Estimates, from a fitted model

# ML-estimated formation enthalpy [eV/at.]
Na2ThW3Se12 | -0.73
RuThSe₄ | -1.2
U3Ge | -0.25
USb₃ | -0.48
Se₂NaPuCl₆ | -1.5
Th₇O₂ | -1.3
Si₄U | -0.32
O₄UZn | -2.8
Ag₂Th₃F₁₄ | -3.6
TlTh₃ | -0.21
Ti₂PuO₆ | -3.4
Bi₂PuCs₂Cl₁₂ | -1.7
U₃Sb | -0.27
ThPuSe₄ | -1.8
ThGe2O6 | -2.7
Np₂O₃ | -3.4
UGe₂O₆ | -2.6
protactinium(V) fluoride (PaF₅) | -3.9
protactinium(IV) fluoride (PaF₄) | -4.0
DyPuRbS₄ | -2.0
Co₂Th [P6₃/mmc, hexagonal] | -0.25
Al₂Pa | -0.37
ThTeCrS₇ | -0.9
ThSi₀.₉₈₀₁Ge₀.₀₀₉₉ | -0.78
PaEuS₄ | -2.0
FeUSe₄ | -0.9
Al₃Pa₃Si₂O₁₆ | -3.5
NpB₆₆ | -0.14
Fe₂UO₆ | -2.4
PaO₄ | -3.1
Zn₂Hf₂U₃F₃₀ | -3.4